Estimates, from a fitted model

For each compound: ML-estimated bandgap [eV]; ML-estimated Debye temperature θ_D [K]; ML-estimated Young's modulus [GPa]; ML-estimated bulk modulus [GPa]; ML-estimated shear modulus [GPa]
KCr2SbO5 | 2.06 431 134 107 55
ZnW0.8S0.2O4 | 3.91 341 99 96 37
Cu3LiGeSe4 (space group P-43m) | 1.47 259 60 57 23
NbO2Br | 2.33 276 71 40.6 28
Ni2Ga2Li4S3O16 | 4.69 507 103 78 41
Bi0.65Dy0.35VO4 (space group I4_1/amd) | 2.60 334 103 107 39
GaAs0.97N0.03 (space group F-43m) | 1.24 342 112 75 47
Na0.34K0.66Li2PSe4 | 2.55 201 25.3 24.0 10
Cu2BiH4CS3F | 1.92 234 37.0 31.2 14
AgLaBaS3 | 2.67 244 69 51 27
TlBi0.9Sb0.1Te3 | 0.31 133 36.7 31.9 14
SrRbPSe4 | 2.75 168 25.9 19.7 10
In2KSbS6 | 2.18 207 36.2 25.7 14
RbLi0.15Ag0.85F3 | 1.28 231 43.0 41.6 16
Dy(InO2)3 | 3.25 408 170 169 64
RbLaCdSe3 | 2.64 168 34.9 24.4 13
K2O3 | 1.86 283 32.1 30.9 12
cryolite-type ErK3F6 (space group P2_1/c) | 9.63 287 42.2 34.2 17
TiBa2OI6 | 1.08 124 22.8 17.4 9
BiTl3Se4 (space group I-42m) | 0.65 122 28.4 26.6 11
SbInS3 | 1.68 218 44.5 35.3 18
LiInBr0.2I3.8 | 2.92 122 16.4 12.3 6.5
Al0.53Ga0.47P | 2.39 473 128 88 51
MgCaSO | 4.82 486 117 81 46